Read every value below as a machine-learned estimate of what the stated method would give, not as a calculation or measurement. Some random noise has been added.

The value we adopt for the ML-estimated HSE06 pairwise binding energy of one vanadium atom in place of a host Ge atom directly beside a single N interstitial in SiGe (F-43m) (remark: all defects neutral) is about 2.9 eV.
ML-estimated HSE06 | the vacancy-dopant cluster Te3GaV in Si | total binding energy (fully separated minus clustered, neutral charge states throughout) | about 10.10 eV
ML-estimated HSE06 predicts the stepwise interstitial binding energy for the dopant-decorated vacancy B4V in germanium after capturing an extra Pt atom between lattice sites (remark: all defects neutral) to be 4.1 eV.
If ML-estimated HSE06 is used for a pair of adjacent defects in SiGe (F-43m) comprising the Ta_Ge substitutional defect and the Sb_Ge substitutional defect, the resulting pair binding energy (energy of the isolated neutral defects minus that of the neutral pair) is 0.3 eV.
The short answer is that the ML-estimated HSE06 interstitial binding energy (relative to the existing neutral cluster and a distant neutral interstitial, positive if bound) for the complex formed when interstitial H joins a vacancy with four Te on neighbouring lattice sites in Si is about 0.39 eV.
The short answer is that the ML-estimated HSE06 interstitial binding energy (relative to the existing neutral cluster and a distant neutral interstitial, positive if bound) for the Se2V complex in germanium with the Ti_i defect attached is 2.4 eV.
ML-estimated HSE06 pair binding energy (energy of the isolated neutral defects minus that of the neutral pair) for the 1NN complex of one vanadium atom in place of a host Ge atom with a substitutional W atom in Ge: about 1.8 eV.
